Estimates, from a fitted model

Columns: ML-estimated elastic constant C13 [GPa]; ML-estimated bulk modulus [GPa]
Bi2CuNd6O13 73 110
C3B8 75 230
Si2N 30.0 90
HfMg2 33.9 64
Cd0.85Pt0.15 56 78
Eu0.4Ca0.6 14.9 16
Se3Rh2 77 120
Al2Mn 36.0 100